ML-r2SCAN+rVV10 predicts that non-crystalline TiO2-SiO2-Ta2O5 (25.4 mol% SiO2 and 10.5 mol% Ta2O5, balance TiO2) (remark: a learned potential made the glass) has a density of 4.33 g/cm³.

ML-HSE06 + SOC gives GaAs0.9375P0.0625/GaAs0.5625P0.4375 on GaAs(001) (remark: this method failed a lab check) a hole barrier from the first layer into the second of 0.11 eV.